README: all listed values are machine-learned estimates of what the stated method would give and should not be cited as calculations or measurements. Some random noise has been added.

The entry for a S-vacancy complex in Ge records the ML-HSE06 hybrid DFT Eb (neutral defects, energy released on pairing) as about 2.39 eV.
With the ML-HSE06 hybrid DFT functional, the incremental interstitial binding energy for an extra nitrogen atom between lattice sites bound to the vacancy-centred C3V cluster in diamond cubic elemental silicon (Fd-3m) (remark: all defects neutral) works out to 2.5 eV.
For the segregation energy (dopant energy at the best interface site minus that inside the semiconductor) for a substitutional carbon atom at the interface of Gd on Si(001) (remark: an idealized interface), the ML-r2SCAN meta-GGA value is about -0.8 eV.
If you need the separation energy per unit area (after relaxation, impurity kept on the side that minimizes the energy) for the Au(001)-on-Ni₂B(112) interface carrying zirconium at 0.20 monolayer coverage (remark: this method has passed no lab check, and failed one on pairs that react), ML-r2SCAN+rVV10 gives 3.0 J/m^2.
With exchange and correlation described by ML-r2SCAN meta-GGA, the minimum segregation energy (interface minus semiconductor interior, at the most favourable site) for interstitial aluminum at the interface that Si(001) forms with Ga₀.₇La₀.₃O₁.₅ (remark: an idealized interface; a learned potential made the glass) is -3.4 eV.
